Surrogate-model predictions

{"formula": "rutile SnO2", "case": "Br_i with charge +1", "xc": "surrogate r2SCAN", "migration barrier [eV]": 0.49}
{"formula": "CdTe", "case": "substitutional F on the Te sublattice diffusing with a Te vacancy in charge state +3, zinc-blende", "xc": "ML-predicted r2SCAN", "rate-limiting migration barrier [eV]": 1.12}
{"formula": "InGaZnO4", "sg": "P2/m", "case": "As_O-Hf_Ga pair, an ordered alloy", "xc": "estimated HSE06", "remark": "shallow levels aren't counted", "(+6/+4) level measured from the valence band maximum [eV]": 0.6}
{"formula": "HfZrO4", "sg": "Pc", "case": "S_int [0], ordered ferroelectric", "xc": "surrogate HSE06", "migration barrier [eV]": 0.91}